Estimates from a network trained on simulations for materials that may not exist:

RaNiTa2O7 in P21/c
functional: ML-HSE06 hybrid DFT
electronic polarizability: 18.2 Å³ per formula unit